Crystal; Symmetry; Theory; Widest gap in the phonon density of states [cm⁻¹]
MgBeTe2; Pmc21; ML-r2SCAN+rVV10; 126
RuNi6Ge6; P6/mmm; ML-DFT (r2SCAN); 0
KGdBeF6; P21/m; ML-DFT (r2SCAN); 139
ZnAg2Ta2O7; I4/mmm; ML-DFT (r2SCAN); 60
BaCaSn2O6; Pmn21; ML-DFT (r2SCAN); 51
Al3HfF7; P1; ML-r2SCAN+rVV10; 25
Ba3SrF8; I4/mmm; ML-DFT (r2SCAN); 10
In(H2PO4)3; R3c; ML-DFT (r2SCAN); 1599
AgGaGeSe4; I-4; ML-DFT (r2SCAN); 26
Li4Sr3As4; Immm; ML-DFT (r2SCAN); 51
CH4AgN3; P21/c; ML-r2SCAN+rVV10; 1306
Ca2Cu2ZrAs5; C2/m; ML-DFT (r2SCAN); 2
Y2SrRuO6; P21/c; ML-r2SCAN+U; 9
Ca7V6SiO24; P-1; ML-DFT (r2SCAN); 153
CdVO3Br; Pm; ML-DFT (r2SCAN); 103
Ta3GeBiAs3; P-43m; ML-r2SCAN+rVV10; 12
Tb7CoI12; P1; ML-r2SCAN+rVV10; 39
Ti3Al2C; P4132; ML-DFT (r2SCAN); 127
Ca2FeOsO6; Cm; ML-r2SCAN+U; 62
Cs2CaBr4; Pnma; ML-r2SCAN+rVV10; 93
Al2GaAgTe2P2; P4/nmm; ML-r2SCAN+rVV10; 35
CoHg; P4/mmm; ML-DFT (r2SCAN); 11
NaCl; Pm-3m; ML-r2SCAN+rVV10; 0
Ba2Be3Ge5N10; P21; ML-DFT (r2SCAN); 27
BaFe3(AsO4)3; Imma; ML-r2SCAN+U; 121
SiTiGeO6; P42nm; ML-r2SCAN+U; 2
SrSn(TaO4)2; C2/c; ML-DFT (r2SCAN); 24
Li12FeCo2Ru3Au12O6; P-1; ML-DFT (r2SCAN); 55
CoMoW2Se2O6; I-4; ML-r2SCAN+U; 72
KSbO2; P63; ML-r2SCAN+rVV10; 104
BaBeAgBi; Pm-3; ML-r2SCAN+rVV10; 247
Na3CuF8; R-3m; ML-DFT (r2SCAN); 69